Cd4B6O12S (space group I-43m) (at 300 K) was studied in ML-r²SCAN, where its lattice thermal conductivity κ_pure of isotopically pure material equals 10.3 W m⁻¹ K⁻¹. ZnNi2As2O8 (space group R-3) (at 300 K) was studied in ML-r²SCAN+U, where its lattice thermal conductivity κ_pure of isotopically pure material equals 5.1 W m⁻¹ K⁻¹. Within ML-r²SCAN+rVV10, Na2Ge2S5 (space group Cmcm) (at 300 K) is found to have a lattice thermal conductivity κ_pure of isotopically pure material of 0.56 W m⁻¹ K⁻¹. Within ML-r²SCAN+rVV10, LaAg3P2S8 (space group C2/c) (at 300 K) is found to have a lattice thermal conductivity κ_pure of isotopically pure material of 0.54 W m⁻¹ K⁻¹. Within ML-r²SCAN, SrZn3S4 (space group P3m1) is found to have an average lattice thermal conductivity κL at 300 K without isotope scattering (Boltzmann transport equation, r2SCAN) of 4.5 W m⁻¹ K⁻¹. Within ML-r²SCAN+rVV10, Ag2CrKSeS2 (space group P-1) is found to have an average lattice thermal conductivity κL at 300 K without isotope scattering (Boltzmann transport equation, r2SCAN) of 0.64 W m⁻¹ K⁻¹. LiAl2SbTe2 (space group I-4m2) (at 300 K) was studied in ML-r²SCAN, where its lattice thermal conductivity κ_pure of isotopically pure material equals 15.2 W m⁻¹ K⁻¹. Within ML-r²SCAN, Si2ZrN4 (space group Cmcm) (at 300 K) is found to have a lattice thermal conductivity κ_pure of isotopically pure material of 26.9 W m⁻¹ K⁻¹.